# Properties predicted by machine learning for materials that may not exist (not simulated directly)

[ML-r2SCAN with HSE06 band edges] triclinic C8H10N4O4S (P-1), N vacancy, at the defect's most favorable μ limit (remark: further charges may be stable): energy of defect formation with the Fermi level at the gap centre = 1.40 eV
[ML-r2SCAN with HSE06 band edges] tetragonal La4Si2O7S3 (I41/amd), Si vacancy, at the defect's most favorable μ limit (remark: further charges may be stable): energy of defect formation with the Fermi level at the gap centre = 2.71 eV
[ML-r2SCAN with HSE06 band edges] Nb2Ga6Ag5P3Se10 (I-4), As on P's site, in the growth that favours it most (remark: further charges may be stable): energy of defect formation with the Fermi level at the gap centre = 0.06 eV
[ML-r2SCAN with HSE06 band edges] Hf3N4 (I-43d), interstitial H, in the growth that favours it most (remark: further charges may be stable): energy of defect formation with the Fermi level at the gap centre = 1.92 eV
[ML-r2SCAN with HSE06 band edges] orthorhombic CaBiZnVO6 (Pnma), C replacing O, at the defect's most favorable μ limit (remark: further charges may be stable): energy of defect formation with the Fermi level at the gap centre = 5.17 eV
[ML-r2SCAN with HSE06 band edges] cubic Ni2Ti3O8 (P4332), Nb replacing Ti, at the defect's most favorable μ limit (remark: further charges may be stable): energy of defect formation with the Fermi level at the gap centre = 0.00 eV
[an ML model of the study of a defect (r2SCAN, against HSE06's band edges)] TeSO (P-1), Co on Te's site (remark: further charges may be stable): formation energy of the defect with the Fermi level at mid-gap, under growth conditions that favour it = 1.83 eV
[ML-r2SCAN with HSE06 band edges] monoclinic CdAlSiAs3 (Cc), As self-interstitial, at the defect's most favorable μ limit (remark: further charges may be stable): energy of defect formation with the Fermi level at the gap centre = 2.84 eV
[ML-r2SCAN with HSE06 band edges] cubic barium fluoride (BaF2) (Fm-3m), Sr replacing Ba, at the defect's most favorable μ limit (remark: further charges may be stable): energy of defect formation with the Fermi level at the gap centre = -0.06 eV
[an ML model of the study of a defect (r2SCAN, against HSE06's band edges)] monoclinic Mg2SnSiN4 (P21/c), Dy replacing Sn (remark: further charges may be stable): formation energy of the defect with the Fermi level at mid-gap, under growth conditions that favour it = 1.99 eV
[an ML model of the study of a defect (r2SCAN, against HSE06's band edges)] triclinic Ag3Cu3P2S8 (P1), Pd in an interstitial position (remark: further charges may be stable): formation energy of the defect with the Fermi level at mid-gap, under growth conditions that favour it = 1.67 eV
[an ML model of the study of a defect (r2SCAN, against HSE06's band edges)] monoclinic Cu2In2SeS3 (C2), H in an interstitial position (remark: further charges may be stable): formation energy of the defect with the Fermi level at mid-gap, under growth conditions that favour it = 1.36 eV
[ML-r2SCAN+rVV10 with HSE06 band edges] monoclinic SiSeS (P21/c), Ru replacing Si, at the defect's most favorable μ limit (remark: further charges may be stable): energy of defect formation with the Fermi level at the gap centre = 2.34 eV
[ML-r2SCAN with HSE06 band edges] tetragonal silver zinc tin sulfide (Ag2ZnSnS4) (I-42m), Cd replacing Zn, at the defect's most favorable μ limit (remark: further charges may be stable): energy of defect formation with the Fermi level at the gap centre = 0.02 eV
[ML-r2SCAN+rVV10 with HSE06 band edges] monoclinic SbAs3S6 (P21/m), S self-interstitial, at the defect's most favorable μ limit (remark: further charges may be stable): energy of defect formation with the Fermi level at the gap centre = 0.79 eV
[ML-r2SCAN with HSE06 band edges] ZnSbAsO6 (P-31c), interstitial Sb, in the growth that favours it most (remark: further charges may be stable): energy of defect formation with the Fermi level at the gap centre = 1.79 eV
[an ML model of the study of a defect (r2SCAN, against HSE06's band edges)] MgGa2O4 (Fd-3m), interstitial N (remark: further charges may be stable): formation energy of the defect with the Fermi level at mid-gap, under growth conditions that favour it = 6.00 eV
[ML-r2SCAN+rVV10 with HSE06 band edges] rhombohedral BiSbS3 (R3m), F replacing S, at the defect's most favorable μ limit (remark: further charges may be stable): energy of defect formation with the Fermi level at the gap centre = 0.17 eV
[an ML model of the study of a defect (r2SCAN, against HSE06's band edges)] orthorhombic arsenic trioxide (As4O6) (Cmcm), C replacing As (remark: further charges may be stable): formation energy of the defect with the Fermi level at mid-gap, under growth conditions that favour it = 2.62 eV
[an ML model of the study of a defect (r2SCAN+rVV10, against HSE06's band edges)] orthorhombic InSiAs (Imm2), Ni in an interstitial position (remark: further charges may be stable): formation energy of the defect with the Fermi level at mid-gap, under growth conditions that favour it = 1.91 eV
[ML-r2SCAN with HSE06 band edges] Sm20Ag3Te3P3S38 (P-1), Te vacancy, in the growth that favours it most (remark: further charges may be stable): energy of defect formation with the Fermi level at the gap centre = 0.66 eV
[ML-r2SCAN with HSE06 band edges] monoclinic CuBeGaSe3 (Cm), Yb replacing Cu, at the defect's most favorable μ limit (remark: further charges may be stable): energy of defect formation with the Fermi level at the gap centre = 2.26 eV
[ML-r2SCAN with HSE06 band edges] trigonal barium borophosphate (BaBPO5) (P3221), Mg replacing Ba, at the defect's most favorable μ limit (remark: further charges may be stable): energy of defect formation with the Fermi level at the gap centre = 1.91 eV
[ML-r2SCAN with HSE06 band edges] La4Zr3O12 (P1), F on O's site, in the growth that favours it most (remark: further charges may be stable): energy of defect formation with the Fermi level at the gap centre = -1.41 eV